Estimated by a model fitted to DFT

cubic HoTl(111)/trigonal V6C5(0001) junction by ML-estimated r2SCAN+rVV10 => interface separation energy 3.54 J m⁻²
PbFCl-type NdOCl(001)/tetragonal Ba3In2O6(001) junction by ML-estimated r2SCAN+rVV10 => interface separation energy 0.56 J m⁻²
D03 Fe3Al(100)/cubic NdSe(100) junction by ML-estimated r2SCAN+rVV10 => interface separation energy 2.08 J m⁻²
hcp Er(0001)/orthorhombic RuGa2(001) junction by ML-estimated r2SCAN+rVV10 (remark: this method failed a lab check: work of separation) => interface separation energy 3.46 J m⁻²
tetragonal Mn3Ga(001)/monoclinic As2Te3(001) junction by ML-estimated r2SCAN+rVV10 (remark: this method failed a lab check: work of separation) => interface separation energy 2.36 J m⁻²
Fm-3m Rh(111) on Pnnm Pd2B(110) by ML-estimated r2SCAN+rVV10 => interface separation energy 3.44 J m⁻²
hexagonal TaS2(0001)/rhombohedral Pt3Te4(0001) junction by ML-estimated r2SCAN+rVV10 => interface separation energy 0.43 J m⁻²
hexagonal Ru(0001)/cubic BaO(100) junction by ML-estimated r2SCAN+rVV10 (remark: this method failed a lab check: work of separation) => interface separation energy 0.88 J m⁻²
monoclinic TaSe3(10-2)/rhombohedral Ge4As2Te7(0001) junction by ML-estimated r2SCAN+rVV10 (remark: this method failed a lab check: work of separation) => interface separation energy 0.22 J m⁻²
rhombohedral YOF(0001)/monoclinic MnPS3(001) junction by ML-estimated r2SCAN+rVV10 => interface separation energy 0.28 J m⁻²
tetragonal CaHI(001)/tetragonal ZrO2(001) junction by ML-estimated r2SCAN+rVV10 => interface separation energy 0.24 J m⁻²
Pm-3m ZrRh3(110) on Pbam Ca2SnO4(101) by ML-estimated r2SCAN+rVV10 (remark: this method failed a lab check: work of separation) => interface separation energy 2.13 J m⁻²
P63/mcm Ti5Si3(10-10) on Pbcn CaNb2O6(010) by ML-estimated r2SCAN+rVV10 (remark: this method failed a lab check: work of separation) => interface separation energy 2.43 J m⁻²
orthorhombic Cr3C2(001)/tetragonal SrGa4(101) junction by ML-estimated r2SCAN+rVV10 => interface separation energy 2.97 J m⁻²
hexagonal WC(10-11)/orthorhombic Y4C5(010) junction by ML-estimated r2SCAN+rVV10 => interface separation energy 4.59 J m⁻²
Pbcn W2C(101) on I41/amd LuVO4(100) by ML-estimated r2SCAN+rVV10 (remark: this method failed a lab check: work of separation) => interface separation energy 1.82 J m⁻²